Surrogate-model predictions

compound & functional & remark & result \\
\hline
TlInSe$_{2}$(100)/PrNbO$_{4}$(22$\bar{1}$) interface & estimated r2SCAN+rVV10 & - & work of separation (WoS) 0.64 J/m2 \\
NbTe$_{4}$(110)/TaAs(103) interface & estimated r2SCAN+rVV10 & - & work of separation (WoS) 0.64 J/m2 \\
Ga(010) deposited on YF$_{3}$(010) & estimated r2SCAN+rVV10 & this method failed a lab check: a work of adhesion's change between two substrates & interfacial cleavage energy 0.25 J/m2 \\
Pt$_{2}$Ge(10$\bar{1}$0)/RuGe(110) interface & estimated r2SCAN+rVV10 & this method failed a lab check: work of separation & work of separation (WoS) 2.92 J/m2 \\
Cs(100)/NbIr(110) interface & estimated r2SCAN+rVV10 & - & work of separation (WoS) 1.09 J/m2 \\
SrCaSn(100)/CaZn$_{2}$P$_{2}$(0001) interface & estimated r2SCAN+rVV10 & - & work of separation (WoS) 1.07 J/m2 \\
CuAu(101) deposited on β-gallia-structured Ga$_{2}$O$_{3}$(010) & estimated r2SCAN+rVV10 & this method failed a lab check: a work of adhesion's change between two substrates & interfacial cleavage energy 1.44 J/m2 \\
ZnGeO$_{3}$(0001)/BaBr$_{2}$(001) interface & estimated r2SCAN+rVV10 & - & work of separation (WoS) 0.9 J/m2 \\
Pd$_{3}$Te$_{2}$(010)/Ba$_{3}$SnO(100) interface & estimated r2SCAN+rVV10 & - & work of separation (WoS) 1.88 J/m2 \\
Pnma Sb2Se3(100) on Fm-3m RbBr(110) & estimated r2SCAN+rVV10 & - & work of separation (WoS) 0.17 J/m2 \\
VH$_{2}$(110)/LaNi$_{2}$(110) interface & estimated r2SCAN+rVV10 & - & work of separation (WoS) 2.78 J/m2 \\
NbIr$_{3}$(100)/PtGeSe(010) interface & estimated r2SCAN+rVV10 & this method failed a lab check: work of separation & work of separation (WoS) 2.71 J/m2 \\
Pm-3m LaPd3(100) on Im-3m Li(110) & estimated r2SCAN+rVV10 & - & work of separation (WoS) 2.87 J/m2 \\
TaMoN(001)/ZrSi$_{2}$(021) interface & estimated r2SCAN+rVV10 & - & work of separation (WoS) 1.59 J/m2 \\
Fe(110) on Ta2C(01−11) (anti-CdI2 structure) & estimated r2SCAN+rVV10 & this method has passed no lab check, and failed one on pairs that react & interfacial cleavage energy 4.34 J/m2 \\
LiPd(10$\bar{1}$0)/hexagonal NbN(10$\bar{1}$2) interface & estimated r2SCAN+rVV10 & - & work of separation (WoS) 3.3 J/m2 \\
GaAs(110)/MgI$_{2}$(0001) interface & estimated r2SCAN+rVV10 & - & work of separation (WoS) 0.18 J/m2 \\
HoHg(100)/V$_{3}$Sn(100) interface & estimated r2SCAN+rVV10 & - & work of separation (WoS) 3.12 J/m2 \\
fcc Co(110)/In$_{2}$O$_{3}$(110) interface & estimated r2SCAN+rVV10 & this method failed a lab check: work of separation & work of separation (WoS) 2.43 J/m2 \\
TbZn(111)/Ni$_{2}$In$_{3}$(0001) interface & estimated r2SCAN+rVV10 & - & work of separation (WoS) 2.61 J/m2 \\
FeAl$_{3}$Si$_{2}$(001)/LaRh(010) interface & estimated r2SCAN+rVV10 & - & work of separation (WoS) 2.37 J/m2 \\
Nb(110)/Ga$_{2}$AsP(112) [zincblende (110)] interface & estimated r2SCAN+rVV10 & this method failed a lab check: work of separation & work of separation (WoS) 2.64 J/m2 \\
Zr(0001) deposited on LiTaO$_{3}$(11$\bar{2}$0) & estimated r2SCAN+rVV10 & this method failed a lab check: a work of adhesion's change between two substrates & interfacial cleavage energy 2.52 J/m2 \\
SrHg(100)/In(110) interface & estimated r2SCAN+rVV10 & - & work of separation (WoS) 1.4 J/m2 \\